Within ML-r2SCAN with hybrid band edges, amorphous Ca0.7La0.3O1.15 on 4H-SiC (remark: a learned potential made the glass; this method failed a lab check) is found to have a conduction band discontinuity (Ca₀.₇La₀.₃O₁.₁₅ minus 4H-SiC) of -0.49 eV. Within ML-r2SCAN with hybrid band edges, a-Sc₀.₅Ti₀.₅S₁.₀₇N₀.₄₆ on an In₂AsP substrate (remark: a learned potential made the glass; this method failed a lab check) is found to have a conduction band discontinuity (Sc₀.₅Ti₀.₅S₁.₀₇N₀.₄₆ minus In₂AsP) of 1.43 eV.